Estimates, from a fitted model

ML-estimated band gap [electron volts]
monoclinic cerium rubidium zirconium sulfide (CeRb₂Zr₂S₇) (P2₁/c): 1.43
indium gallium mercury selenide (In₁.₅₆Ga₀.₄₄HgSe₄): 1.53
cubic Ga₀.₉₉B₀.₀₁As (F-43m): 1.40
HClO2: 3.81
SeTaO₂N: 1.63
gadolinium neodymium nitride (Gd₀.₇Nd₀.₃N): 1.22
SrYb0.08Er1.92O4: 5.31
mercury zinc selenide (Hg₀.₉Zn₀.₁Se): 0.51